Neural-network predictions for known or invented materials (not simulated directly):

H in Ru at 900 K / ML-DFT (r2SCAN) / grain-boundary segregation free energy ΔG_seg: -0.48 eV
iridium containing dissolved cadmium at 600 kelvin / ML-DFT (r2SCAN) / grain-boundary segregation free energy ΔG_seg: -0.81 eV
oxygen in hexagonal close-packed cobalt at 400 K / ML-DFT (r2SCAN) / grain-boundary segregation free energy ΔG_seg: -0.91 eV
Tc in Ni at 600 K / ML-DFT (r2SCAN) / grain-boundary segregation free energy ΔG_seg: -0.22 eV